| Compound | Space group | Method | Effective mass of electrons [m0] |
|---|---|---|---|
| C6H10F6N2Si | P2/c | ML-r²SCAN+rVV10 | 5.3 |
| KSe4TaTl2 | I-42m, #121 | ML-r²SCAN+rVV10 | 1.15 |
| Ag2CeCl12GeMn2 | C2, #5 | ML-r²SCAN+U+rVV10 | 35 |
| F4LiMn | P21/c, #14 | ML-r²SCAN+U | 6.7 |
| CrGa8O24V7 | P-3m1, #164 | ML-r²SCAN+U | 7.8 |
| ScNbGa2O7 | Fmm2 | ML-HSE06 with spin-orbit coupling where it matters | 1.52 |
| Ac3CoO6 | P-1, #2 | ML-DFT-r2SCAN | 22.6 |
| Ca2Ge3MgTe6 | C2/m, #12 | ML-r²SCAN+rVV10 | 0.30 |